# Estimates from a network trained on simulations for materials that may not exist

* amorphous tantalum-arsenic (57 at.% Ta and 43 at.% As): ML-r²SCAN with HSE06's shift (remark: a learned potential made the glass; this method failed a lab check) estimated Tauc optical gap 2.56 eV
* amorphous La52Nb48 oxide: ML-r²SCAN with HSE06's shift (remark: a learned potential made the glass; this method failed a lab check) estimated Tauc optical gap 4.66 eV
* amorphous arsenic-tellurium-sulfur (54 at.% As, 27 at.% Te and 19 at.% S): ML-r²SCAN with HSE06's shift (remark: a learned potential made the glass; this method failed a lab check) estimated Tauc optical gap 0.92 eV
* amorphous lanthanum-silicon-antimony-tellurium (10 at.% La, 16 at.% Si, 43 at.% Sb and 31 at.% Te): ML-r²SCAN with HSE06's shift (remark: a learned potential made the glass; this method failed a lab check) estimated Tauc optical gap 0.61 eV